{"formula": "GaNi4SnIr2Pd4", "sg": "Cmcm", "xc": "ML-r2SCAN", "elastic constant (C44) [GPa]": 86.4}